Properties predicted by machine learning for real and hypothetical materials (not simulated directly).

Calculations on Hf2Eu (#194) with ML-r2SCAN yield a mass density of 11 g cm⁻³.

Calculations on C14H16YNS2 (P-1) with ML-r2SCAN+rVV10 yield a mass density of 1.6 g cm⁻³.

With ML-r2SCAN, we obtain for Rh7Y4P6 (#229) a mass density of 7.6 g cm⁻³.

Calculations on SrLa2O (P4bm) with ML-r2SCAN yield a mass density of 4.5 g cm⁻³.